Learned estimates of DFT results for known or invented materials (not first-principles results):

Compound  Method  Remark  W_sep [J/m²]
CaCl₂(010) [Pnnm] covered by CoSi₂(111) [Fm3̄m]  ML-r²SCAN+rVV10  this method failed a lab check  0.3
GeS(100) [Pnma] covered by Bi₂O₂Se(103) [I4/mmm]  ML-r²SCAN+rVV10  this method failed a lab check  0.5
Rb₂PtS₂(013) [Immm] covered by FePt(100) [P4/mmm], lattice match 3  ML-r²SCAN+rVV10  this method failed a lab check  1.3
ZnSe(110) [F4̄3m] covered by YNiSb(110) [F4̄3m]  ML-r²SCAN+rVV10  this method failed a lab check  1.1
Li₃Sb(100) [Fm3̄m] covered by ZrO₂(110) [Fm3̄m]  ML-r²SCAN+rVV10  this method failed a lab check  1.5
Li₂O(111) [Fm3̄m] covered by SmSF(001) [P4/nmm]  ML-r²SCAN+rVV10  this method failed a lab check  0.3
Bi₁₂GeO₂₀(100) [I23] covered by SrCN₂(112̄0) [R3̄m]  ML-r²SCAN+rVV10  this method failed a lab check  0.9
Cmcm ZrGe2(010) on Pnma K2SO4(010)  ML-r²SCAN+rVV10  this method failed a lab check  0.6
Pm-3m ZrRu(111) on P4/mmm ZrFe(110)  ML-r²SCAN+rVV10  this method failed a lab check  4.4
Cmcm BaPd(010) on Pnnm PtO2(110)  ML-r²SCAN+rVV10  this method failed a lab check  2.9
LaInO₃(100) [Pnma] covered by AlInAs₂(100) [P4̄m2] [zincblende (110)]  ML-r²SCAN+rVV10  this method failed a lab check  1.9
SrPd₅(0001) [P6/mmm] covered by TaP(101) [I4₁md]  ML-r²SCAN+rVV10  this method failed a lab check  3.9